Learned estimates of DFT results (not first-principles results):

ML-r²SCAN+rVV10 predicts that a (001)-oriented surface of Au4IrLi3 (space group I4/mmm) has a work function of 4.31 eV.